Machine-learning estimates, not calculations

When Pnma CoB(001)/P6₃/mmc K₃Sb(0001) is calculated with estimated r2SCAN+rVV10 (remark: this method failed a lab check: work of separation), the work of separation is 1.2 J/m².